Crystal	Symmetry	Functional	Electronic contribution to the polarizability [Å³ per formula unit]
Sr2Tm9Al3GeO21	Cm	ML-HSE06	46
Mg2WO5	C2	ML-HSE06	10
W₂SnO₈	P2/c, No. 13	ML-HSE06	16
TiZn₂O₄	Pbca, No. 61	ML-r²SCAN	11
CaAsS	Pca2₁, No. 29	ML-HSE06	12
Fe₃LaO₆	C2/m, No. 12	ML-r2SCAN+U	17
K₃LaAs₂Se₈	P2₁, No. 4	ML-r²SCAN	58
Ti₂Ca₃O₇	Imm2, No. 44	ML-HSE06	18
ZnAgPO₄	P2₁, No. 4	ML-HSE06	9
NaMgMnFeF10	Cmcm	ML-r2SCAN+U and HSE06	12
CaSr₂As₆O₁₈	Pmna, No. 53	ML-r²SCAN	36
Mo₂Zn₄O₉	C2/c, No. 15	ML-r2SCAN+U and HSE06	23
LaInSr₃O₆	R3̄c, No. 167	ML-r2SCAN and HSE06	19
FeCaAsO	P6₃mc, No. 186	ML-HSE06	12
Ba2LaInO5	Cmc21	ML-r2SCAN and r2SCAN+rVV10	20
Eu4AsPH2O10	Fdd2	ML-r2SCAN+U and HSE06	24
SnAuLa₃Se₇	P6₃, No. 173	ML-r²SCAN	57
BiAs₃O₉	P1̄, No. 2	ML-HSE06	19
RaCo₂P₂O₈	P3̄, No. 147	ML-r2SCAN+U and HSE06	17
AuRu2O3F6	Cm	ML-HSE06	25
In₃BN₄	Cm, No. 8	ML-HSE06	16
Ho₂BrO₈P	I4̄m2, No. 119	ML-r²SCAN	18
SnTiO₃	R3̄, No. 148	ML-r2SCAN and r2SCAN+rVV10	11
CoNaPO₄	P2₁/c, No. 14	ML-HSE06	8